Approximate values from a learned model for possibly hypothetical materials:

TaRu2 (P-3m1)
functional: ML-r2SCAN
ħω_p: 4.99 eV

Ca2H (R3m, No. 160)
functional: ML-r2SCAN
ħω_p: 3.08 eV

AgRh2Mg3 (Cmcm, No. 63)
functional: ML-r2SCAN
ħω_p: 4.61 eV

Ni3MnY2 (R-3m, No. 166)
functional: ML-r2SCAN, from the Fermi surface
direction-averaged plasma frequency: 3.26 eV